Properties predicted by machine learning for materials that may not exist:

When a Ba dopant on an Y site in yttrium molybdate (Pba2, No. 32) is calculated with an ML model of the study of a defect (r²SCAN, against HSE06's band edges, with one trapped carrier's self-interaction removed) (remark: further charges may be stable), the defect formation energy at mid-gap under the most favorable growth conditions is 1.8 eV.
When a Na vacancy in Na2PuS3 (C2/m, No. 12) (growth conditions giving the lowest defect formation energy) is calculated with ML-r²SCAN+rVV10 with HSE06 band edges (remark: further charges may be stable), the E_form (EF at midgap) is 0.9 eV.
We ran ML-r²SCAN with HSE06 band edges on a N dopant on a S site in CsLiThS3 (Cmcm, No. 63) (growth conditions giving the lowest defect formation energy) (remark: further charges may be stable) and found that its E_form (EF at midgap) is 1.5 eV.
We ran ML-r²SCAN+rVV10 with HSE06 band edges on an In-on-Zn antisite defect in Zn3In2S6 (R3, No. 146) (growth conditions giving the lowest defect formation energy) (remark: further charges may be stable) and found that its E_form (EF at midgap) is -0.2 eV.
When a Zn vacancy in Zn2Si3 (Pbcn, No. 60) (growth conditions giving the lowest defect formation energy) is calculated with ML-r²SCAN with HSE06 band edges (remark: further charges may be stable), the E_form (EF at midgap) is 1.0 eV.
When a Ta-on-O antisite defect in gadolinium tantalate (C2/c, No. 15) is calculated with an ML model of the study of a defect (r²SCAN, against HSE06's band edges) (remark: further charges may be stable), the defect formation energy at mid-gap under the most favorable growth conditions is 2.8 eV.
When Al on Mg's site in Mg2HgP2 (P3m1) (in the growth that favours it most) is calculated with ML-r²SCAN with HSE06 band edges (remark: further charges may be stable), the E_form (EF at midgap) is 0.2 eV.
We ran ML-r²SCAN+rVV10 with HSE06 band edges on interstitial H in RaHfS3 (P63/mmc) (in the growth that favours it most) (remark: further charges may be stable) and found that its E_form (EF at midgap) is 0.5 eV.